| compound | space group | system | theory | remark | result |
|---|---|---|---|---|---|
| ZrCr3Au2Ge2 | P3m1 | (10-11) facet | ML-DFT-r2SCAN | - | surface energy 1.32 J/m2 |
| Cu2MoS4 | R-3c | interstitial S | ML-r²SCAN+rVV10 with HSE06 band edges | further charges may be stable | transition level above valence band (0/-1) 1.82 eV |
| Mg(VO)2(PO4)2 | C2 | (22-1) facet, from the bulk band edges | ML-r²SCAN+U | - | ionization energy 7.06 eV |
| amorphous Hf0.7N0.3O2.15 on 4H-SiC | - | - | ML-r²SCAN with hybrid band edges | a learned potential made the glass; this method failed a lab check | electron barrier 0.62 eV |